Calculated results with some random noise added

Compound	Space group	System	Method	Remark	Binding energy (energy cost of separating the pair) for V_Hf⁰ + Li_i⁺¹ ⇌ (V_Hf–Li_i)⁺¹ [eV]
monoclinic HfO2	P21/c	vacancy of Hf next to interstitial Li	approximate DFT-HSE06	the host may rearrange around v_Hf–Li_i(+1); the host may rearrange around v_Hf(0)	1.86